## LiTa2S6 in P-31m, neutral S vacancy, S-rich
ML-DFT (r2SCAN) results
formation energy: 0.06 eV

## TbRhIn5 in P4/mmm, neutral Rh vacancy, Rh-rich
ML-DFT (r2SCAN) results
formation energy: 2.04 eV

## cubic HgRh3B in #221, neutral Rh vacancy, Rh-rich
ML-DFT (r2SCAN) results
formation energy: 1.02 eV

## orthorhombic Y3Rh2Si3 in #63, neutral Rh vacancy, Rh-rich
ML-DFT (r2SCAN) results
formation energy: 2.88 eV

## orthorhombic MoMn in #26, neutral Mn vacancy, Mn-rich
ML-DFT (r2SCAN) results
formation energy: 2.01 eV

## orthorhombic MnCr4O6 in #63, neutral O vacancy, O-rich
ML-DFT (r2SCAN) results
formation energy: 4.84 eV

## NaRe2Ge2 in I4/mmm, neutral Ge vacancy, Ge-rich
ML-DFT (r2SCAN) results
formation energy: 2.47 eV

## hexagonal KTaW6S14 in #174, neutral Ta vacancy, Ta-rich
ML-r2SCAN+rVV10 results
formation energy: 6.74 eV

## cubic SrFeO3 in #221, neutral O vacancy, O-rich
ML-DFT (r2SCAN) results
formation energy: 0.73 eV

## trigonal Y4MgTe in #157, neutral Y vacancy, Y-rich
ML-DFT (r2SCAN) results
formation energy: 1.42 eV

## orthorhombic K2Be3Ge2Se8 in #41, neutral Se vacancy, Se-rich
ML-r2SCAN+rVV10 results
formation energy: 1.47 eV

## cubic Cd8Te7Se in #216, neutral Te vacancy, Te-rich
ML-r2SCAN+rVV10 results
formation energy: 2.70 eV

## Cr2SbTe in R-3m, neutral Te vacancy, Te-rich
ML-r2SCAN+rVV10 results
formation energy: 2.72 eV

## tetragonal Zn7CuPd5 in #127, neutral Zn vacancy, Zn-rich
ML-DFT (r2SCAN) results
formation energy: 1.08 eV

## rhombohedral ScFe2Sb3 in #160, neutral Fe vacancy, Fe-rich
ML-DFT (r2SCAN) results
formation energy: 0.15 eV

## orthorhombic Ca16In4Sn3GeN8 in #38, neutral Sn vacancy, Sn-rich
ML-DFT (r2SCAN) results
formation energy: 1.49 eV

## monoclinic La2Ba2CoSb2 in #12, neutral La vacancy, La-rich
ML-DFT (r2SCAN) results
formation energy: 2.01 eV

## cubic MgAg2Al in #225, neutral Mg vacancy, Mg-rich
ML-DFT (r2SCAN) results
formation energy: 0.81 eV

## TeO2 in P42/mnm, neutral Te vacancy, Te-rich
ML-r2SCAN+U results
formation energy: 2.88 eV

## AcCo2TiN in Cmcm, neutral Ti vacancy, Ti-rich
ML-DFT (r2SCAN) results
formation energy: 3.47 eV

## Ni3Ru in Pm-3m, neutral Ru vacancy, Ru-rich
ML-DFT (r2SCAN) results
formation energy: 1.15 eV

## monoclinic Bi3PbTe2 in #15, neutral Te vacancy, Te-rich
ML-r2SCAN+rVV10 results
formation energy: 1.12 eV

## hexagonal ZnTi6N4 in #194, neutral N vacancy, N-rich
ML-DFT (r2SCAN) results
formation energy: 3.90 eV

## orthorhombic HfZrRh in #63, neutral Rh vacancy, Rh-rich
ML-DFT (r2SCAN) results
formation energy: 2.76 eV

## rhombohedral BaCo6S8 in #148, neutral S vacancy, S-rich
ML-DFT (r2SCAN) results
formation energy: 2.36 eV

## rhombohedral Li12Ag6In in #148, neutral Ag vacancy, Ag-rich
ML-DFT (r2SCAN) results
formation energy: 0.67 eV

## SnTe3 in Pmm2, neutral Sn vacancy, Sn-rich
ML-r2SCAN+rVV10 results
formation energy: 0.50 eV

## trigonal K2Pd2Sn in #164, neutral Pd vacancy, Pd-rich
ML-DFT (r2SCAN) results
formation energy: 0.69 eV

## orthorhombic Sc2AuS in #63, neutral Sc vacancy, Sc-rich
ML-DFT (r2SCAN) results
formation energy: 2.21 eV

## ZnZrO3 in R3c, neutral O vacancy, O-rich
ML-DFT (r2SCAN) results
formation energy: 5.61 eV

## YMn6Co6 in Immm, neutral Co vacancy, Co-rich
ML-DFT (r2SCAN) results
formation energy: 1.66 eV

## tetragonal U2Pt2Cd in #127, neutral U vacancy, U-rich
ML-DFT (r2SCAN) results
formation energy: 2.48 eV